Surrogate-model predictions

When the nearest-neighbour pair of the B-on-Hf substitution and interstitial Cu in monoclinic HfO2 is calculated with ML-predicted HSE06, the energy released by the reaction B_Hf(0) + Cu_i(+2) → B_Hf–Cu_i(+2) is 1.98 eV. We ran surrogate HSE06 on Cd on Al's site next to interstitial Mn in alpha-Al2O3 and found that its reaction energy gain for Cd_Al(-1) + Mn_i(+3) → Cd_Al–Mn_i(+2) is 1.75 eV.